Surrogate-model predictions

| crystal | functional | remark | work of separation W<sub>sep</sub> [J m⁻²] |
|---|---|---|---|
| film of Ir<sub>3</sub>Ge<sub>7</sub>(100) [Im-3m] on Nb(110) [Im-3m] | ML-estimated r²SCAN+rVV10 | - | 3.55 |
| film of Ti<sub>3</sub>InN(100) [Pm-3m] on NbAs(101) [I4<sub>1</sub>md] | ML-estimated r²SCAN+rVV10 | - | 3.12 |
| Pm-3m ScAl3(100) on P4/mmm BaNb7O9(001) | ML-estimated r²SCAN+rVV10 | - | 2.12 |
| film of TaRu(111) [P4/mmm] on InF<sub>3</sub>(10-11) [R-3c] | ML-estimated r²SCAN+rVV10 | this method failed a lab check: work of separation | 2.77 |
| film of Cr<sub>3</sub>C<sub>2</sub>(100) [Pnma] on W<sub>2</sub>B(101) [I4/mcm] | ML-estimated r²SCAN+rVV10 | - | 5.71 |
| film of Na(110) [Im-3m] on PdGe(111) [Pnma] | ML-estimated r²SCAN+rVV10 | - | 1.61 |
| film of Bi<sub>2</sub>Te<sub>2</sub>S(0001) [R-3m] on BN(0001) [P6<sub>3</sub>/mmc] | ML-estimated r²SCAN+rVV10 | - | 0.29 |
| film of ZrIr<sub>3</sub>(110) [Pm-3m] on MgAl<sub>2</sub>O<sub>4</sub>(100) [Fd-3m] | ML-estimated r²SCAN+rVV10 | this method failed a lab check: work of separation | 2.58 |
| Ce(001)/Sr-terminated SrZrO<sub>3</sub>(010) | ML-estimated r²SCAN+rVV10 | this method failed a lab check: a work of adhesion's change between two substrates | 1.22 |
| Pm-3m HoMg(100) on Pnma PdGe(011) | ML-estimated r²SCAN+rVV10 | - | 3.13 |
| film of NdTe(100) [Fm-3m] on Ni<sub>3</sub>Si(100) [Pm-3m] | ML-estimated r²SCAN+rVV10 | - | 2.57 |
| Im-3m Fe(111) on P63/mmc Os(0001) | ML-estimated r²SCAN+rVV10 | - | 4.53 |
| film of PtTe<sub>2</sub>(0001) [P-3m1] on Pt<sub>6</sub>Si<sub>5</sub>(001) [P2<sub>1</sub>/m] | ML-estimated r²SCAN+rVV10 | - | 1.38 |
| film of GeO<sub>2</sub>(110) [P4<sub>2</sub>/mnm] on CuScO<sub>2</sub>(11-22) [P6<sub>3</sub>/mmc] | ML-estimated r²SCAN+rVV10 | - | 1.56 |
| film of HfSi(001) [Pnma] on TiAlN<sub>2</sub>(001) [P4/mmm] [rock salt (100)] | ML-estimated r²SCAN+rVV10 | - | 1.94 |
| P-3m1 ZrTe2(0001) on Cmcm NiB(111) | ML-estimated r²SCAN+rVV10 | - | 0.57 |
| P63mc AlN(10-10) on R-3c Cr2O3(10-11) | ML-estimated r²SCAN+rVV10 | - | 2.9 |
| Pb(111) on TaB(101) (CrB structure) | ML-estimated r²SCAN+rVV10 | this method has passed no lab check, and failed one on pairs that react | 1.96 |
| film of Pt(110) [Fm-3m] on Hf(10-11) [P6<sub>3</sub>/mmc] | ML-estimated r²SCAN+rVV10 | - | 6.37 |
| Ni(001)/TaSi<sub>2</sub>(11−21) | ML-estimated r²SCAN+rVV10 | this method has passed no lab check, and failed one on pairs that react | 4.77 |
| I4/mmm Gd2BiO2(001) on Pm-3n Mo3Si(100) | ML-estimated r²SCAN+rVV10 | - | 2.93 |
| C2/m MgV2O6(001) on P42/mnm ZnF2(110) | ML-estimated r²SCAN+rVV10 | - | 0.49 |
| film of Ta<sub>2</sub>Ni(101) [I4/mcm] on GaN(10-10) [P6<sub>3</sub>mc] | ML-estimated r²SCAN+rVV10 | this method failed a lab check: work of separation | 3.13 |
| film of La(111) [Fm-3m] on Fe(110) [Im-3m] | ML-estimated r²SCAN+rVV10 | - | 3.15 |